Machine-learning estimates (not first-principles results)

At the ML-r2SCAN+rVV10 level, glassy Mg-doped HfO2 (15 cation % Mg) (remark: a learned potential made the glass) shows an average bond distance of 2.097 Å.
According to ML-r2SCAN+rVV10, glassy titanium-boron (14 at.% Ti and 86 at.% B, mass density 2.414 g cm⁻³) (remark: a learned potential made the glass) has an average bond distance of 1.865 Å.
At the ML-r2SCAN+rVV10 level, amorphous Al83Ga11La6 oxide (remark: a learned potential made the glass) shows an average bond distance of 1.885 Å.
At the ML-r2SCAN+rVV10 level, amorphous Si41P36La23 oxide (remark: a learned potential made the glass) shows an average bond distance of 1.912 Å.
At the ML-r2SCAN+rVV10 level, glassy Mg-Si-In-O (cation ratio Mg:Si:In = 40:35:25) (remark: a learned potential made the glass) shows an average bond distance of 1.948 Å.
At the ML-r2SCAN+rVV10 level, amorphous Ti61Ta25Si14 oxide (remark: a learned potential made the glass) shows an average bond distance of 1.901 Å.
At the ML-r2SCAN+rVV10 level, glassy (Hf0.44Zr0.36Si0.2)O2 (remark: a learned potential made the glass) shows an average bond distance of 2.048 Å.
According to ML-r2SCAN+rVV10, glassy Si0.894N0.106:H (15 at.% H, mass density 2.137 g cm⁻³) (remark: a learned potential made the glass) has an average bond distance of 2.270 Å.